1. MgCuSn$_{8}$Te$_{5}$O$_{5}$ in P1, triclinic: ML-r2SCAN+rVV10 vibrational contribution to the free energy at 600 K -182 meV atom⁻¹